Calculated results with some random noise added

{"formula": "α-Al2O3", "case": "Ti on Al's site next to Zr on Al's site", "xc": "approximate HSE06", "+1/0 ionization level above the VBM [eV]": 4.7}
{"formula": "monoclinic ZrO2", "sg": "P21/c", "case": "nearest-neighbour pair of Cl at a site normally held by O and the F-on-O substitution", "xc": "approximate HSE06", "+2/+1 charge-state transition energy above the VBM [eV]": 4.54}
{"formula": "4H-SiC", "sg": "P63mc", "case": "O at a site normally held by C in the first coordination shell of the P_C substitutional defect", "xc": "approximate HSE06", "thermodynamic +3/+1 level above the valence band [eV]": 1.07}
{"formula": "polar orthorhombic HfO2", "sg": "Pca21", "case": "Ta occupying one Hf site as a nearest neighbour of substitutional Si on the Hf site", "xc": "approximate HSE06", "remark": "some electrons of Si_Hf–Ta_Hf(-6) may be the host's own; Si_Hf–Ta_Hf(-6) may not be converged; some electrons of Si_Hf–Ta_Hf(-7) may be the host's own; Si_Hf–Ta_Hf(-7) may not be converged; the host may rearrange around Si_Hf–Ta_Hf(-6)", "(-6/-7) level measured from the valence band maximum [eV]": 5.35}